Estimates, from a fitted model

# ML-estimated bulk modulus [GPa]; ML-estimated Young's modulus [GPa]; ML-estimated T_m [K]; ML-estimated volume per atom [Å³]; ML-estimated formation enthalpy [eV/atom]
AgSb(PO4)2, 62 90 1132 13.12 -1.92
HfAu2, 167 130 2014 18.02 -0.60
SrOs4, 218 220 2301 17.36 0.16
EuCu2Si1.75Ge0.25, 92 140 1451 16.74 -0.50
SrRh4As3, 125 160 1649 17.14 -0.71
Rb20Nd2Mn3Se16, 21.3 23 1149 36.5 -1.38
Sm3FeO6, 147 160 2182 14.02 -3.28
Ta3Si, 210 270 2625 16.65 -0.35
ErCo2Ag, 114 120 1322 16.30 -0.17
Re0.56Mo0.44, 320 350 2554 15.10 0.01
Y2Se3O10, 40.9 54 1042 14.91 -2.02
InS2, 52 60 1121 22.3 -0.58
Cs2AgP, 18.4 21 862 34.5 -0.42
I0.97Br0.03, 8.4 13 373 43.1 -0.03
Cr6P5, 129 230 1617 12.75 -0.56
TiRh2 [I4/mmm], 215 240 1835 14.34 -0.62
KCoGeO4, 71 80 1443 14.24 -1.83
Ti1.4Zr3.6Sn3, 109 160 1982 21.4 -0.66
Rh4Pd, 250 310 1985 13.94 0.02
CoSb2.1As0.9, 104 160 1120 21.2 -0.20
K2CaBr2O7, 30.4 42 845 16.75 -1.17
KLiLaNbO5, 78 110 1652 14.11 -3.00
P4Cl2O5, 10.1 19 372 19.50 -1.44
RbCrGe2O6, 92 120 1641 13.55 -2.11